Q: What does ML-r2SCAN, from the Fermi surface give for cubic K2PrFe2Au2 in Fm-3m, cubic?
A: The mean plasma frequency is 2.1 eV.